| formula | symmetry | system | functional | remark | result |
|---|---|---|---|---|---|
| monoclinic Ba2LaPtO6 | P2_1/c | - | ML-DFT-r2SCAN | without LO-TO splitting | highest Γ-point phonon frequency 712 cm⁻¹ |
| monoclinic Sr2Zn2As3 | C2/m | magnesium-on-arsenic substitution | ML-DFT-HSE06 | further charges may be stable | (-/0) level relative to the valence band maximum 0.4 eV |
| tetragonal lead hafnate | I4/m | (110)-oriented surface | an ML model of the study of adsorption in HSE06+D4 (starting from r2SCAN's structures) | - | OH adsorption energy (HSE06+D4) 1.8 eV |
| Gd(IO3)3 | P21/c | interstitial O | ML-DFT-HSE06 | further charges may be stable | (0/+) level relative to the valence band maximum 1.4 eV |
| amorphous Ge8Si5Te87 | - | - | ML-r2SCAN+rVV10 | a learned potential made the glass | ΔEf 0.1 eV atom⁻¹ |
| Co impurity in Ti at T = 600 K | - | - | ML-DFT-r2SCAN | - | GB segregation free energy -0.7 eV |
| Ru3Ti on amorphous Al2O3 | - | - | ML-DFT-r2SCAN | a learned potential made the glass | unrelaxed work of adhesion 2.3 J/m^2 |
| potassium bromide (100)/rhombohedral gallium oxide (0001) interface | - | - | ML-r2SCAN+rVV10 | this method failed a lab check | interfacial work of separation 0.6 J/m^2 |
| rhombohedral RbYIn2Cl6 | R3 | - | ML-r2SCAN+rVV10 | - | me* 1.6 m0 |
| amorphous 41.8Al2O3·36.9ZrO2·21.3SiO2 | - | - | ML-r2SCAN+rVV10 | a learned potential made the glass | ΔEf -3.3 eV atom⁻¹ |
| cubic Pm2Ti2O7 | Fd-3m | - | ML-DFT-HSE06 | 4f levels left out | predicted energy band gap 4.5 eV |
| C2/c Bi2Se3O10(100) on P63mc CdSe(11-20), fit 2 | - | - | ML-r2SCAN+rVV10 with HSE06 band edges | - | VBM of the film relative to the substrate -2.4 eV |
| Ca4AgSe3 | Pmmm | - | ML-r2SCAN+rVV10 | - | ħω_p 2.5 eV |
| triclinic ZnTaO3F | P-1 | aluminum-on-zinc substitution, growth conditions most conducive to defect formation | ML-r2SCAN with HSE06 band edges | further charges may be stable | energy of defect formation with the Fermi level at the gap centre -0.2 eV |
| monoclinic Ba(O2)3 | C2/c | (11-1)-oriented surface | ML-DFT-r2SCAN | - | surface energy γ 0.2 J/m^2 |
| orthorhombic Tm3B5O12 | Pmna | nitrogen-on-oxygen substitution | ML-DFT-HSE06 | further charges may be stable; 4f levels left out | (0/+) level relative to the valence band maximum 0.9 eV |